Machine-learning estimates for known or invented materials (not calculations):

We ran ML-r2SCAN meta-GGA on Pt5Ge (Cmmm) and found that its zero point energy is 21.2 meV/atom.
When ZnV2O6 (C2/m) is calculated with ML-r2SCAN meta-GGA, the zero point energy is 74.2 meV/atom.